# Approximate values from a learned model for materials that may not exist

Q: What does ML-r2SCAN+rVV10 give for amorphous Zr85Y15 oxide (remark: a learned potential made the glass)?
A: The formation energy is -3.70 eV atom⁻¹.